| compound | space group | system | functional | remark | result |
|---|---|---|---|---|---|
| a-Si0.89B0.11OxNy (N/(N+O) = 0.23) | - | - | ML-r2SCAN with HSE06's shift | a learned potential made the glass; this method failed a lab check | predicted Tauc optical gap 5.7 eV |
| WLa6O12 | #148 | Ga-for-La substitution (Ga_La), at the chemical potential limit most favorable to the defect | ML-r2SCAN with HSE06 band edges | further charges may be stable | ΔH_f (E_F = E_VBM + E_g/2) 1.6 eV |
| CoVTi | #38 | - | ML-HSE06 hybrid DFT | - | predicted E_g 0.0 eV |
| CdNa4P2 | #31 | - | ML-r2SCAN meta-GGA | - | effective hole mass 1.0 m_0 |
| Mo3Li2Te4 | #2 | - | ML-r2SCAN meta-GGA | - | predicted E_g 1.1 eV |
| GeO2(0001) (quartz structure) covered by AgMg(110) | - | - | ML-r2SCAN+rVV10 | this method failed a lab check | reversible work per unit area to separate the interface into two free surfaces 0.7 J m-2 |
| Cu2MnP2 | R-3m | (10-14) surface | ML-r2SCAN meta-GGA | - | work function φ 4.9 eV |
| NiRa2TeO6 | #166 | (11-20) surface plane | ML-r2SCAN+U | - | γ_surf 0.9 J m-2 |
| SnZr3N | #63 | - | ML-r2SCAN meta-GGA | - | intraband plasma energy at the r2SCAN level 3.4 eV |
| Sr2Ta2O7(010) [Cmcm]/TlErS2(0001) [R-3m] junction | - | - | ML-r2SCAN+rVV10 with HSE06 band edges | 4f levels left out | E_v(film) - E_v(substrate) -3.2 eV |
| a-SiO2/a-HfO2 interface with Pm–Sm oxide interlayer (cation ratio 75:25) | - | - | ML-r2SCAN meta-GGA | a learned potential made the glass; this method failed a lab check; the HfO2 is largely crystalline | ΔV_T -0.54 V |
| LaOS(110) [Cmce]/SrBi2Ta2O9(100) [Cmc2_1] junction | - | - | ML-r2SCAN+rVV10 with HSE06 band edges | - | E_v(film) - E_v(substrate) 2.9 eV |
| ZrN–Si(110) interface, with S segregated at the interface | - | - | ML-r2SCAN meta-GGA | - | interface energy 1.2 J m-2 |
| TiAl(101) [P4/mmm] contact to ZnAl2O4(111) [Fd-3m] | - | - | ML-r2SCAN+rVV10 with HSE06 band edges | this method failed a lab check | n-type barrier height 1.8 eV |
| W2Ba3O7 | #139 | (100) surface plane, from the bulk band edges | ML-r2SCAN+U | - | VBM depth below vacuum 2.5 eV |
| BeCu2GeTe4 | #82 | - | ML-r2SCANh | without LO-TO splitting | highest optical phonon frequency at Γ 437 1/cm |